The (112) surface of Mg5Zr2Ta3Os10 in I4/mmm was studied in ML-GGA-PBEsol, where its WF equals 4.24 eV.

Within ML-r²SCAN, trigonal TiIr5Si in P-3m1, No. 164 is found to have a plasma energy ħω_p of 4.74 eV.

Within ML-HSE, triclinic MnVO(PO4) in P-1, No. 2 is found to have an estimated electronic band gap of 3.02 eV.

Within ML-r²SCAN, tetragonal BaMg4Hf9 in I4/mcm, No. 140 is found to have an estimated electronic band gap of 0.00 eV.